Machine-learning estimates, not calculations

Calculations on Imm2 Cu2SnTe3(101) on P-3m1 CaCd2P2(0001) with surrogate r2SCAN+rVV10 (remark: this method failed a lab check: work of separation) yield a work of separation of 0.84 J/m².
Calculations on P63/mmc PdTe(10-10) on Pnma LaScO3(001) with surrogate r2SCAN+rVV10 (remark: this method failed a lab check: work of separation) yield a work of separation of 0.76 J/m².
With surrogate r2SCAN+rVV10, we obtain for P4/nmm calcium hydride chloride (001) on P-42_1m barium tritelluride (001) a work of separation of 0.22 J/m².
Calculations on P6_3/mmc barium nickelate (10-10) on P3_121 gallium phosphate (10-10) with surrogate r2SCAN+rVV10 yield a work of separation of 0.48 J/m².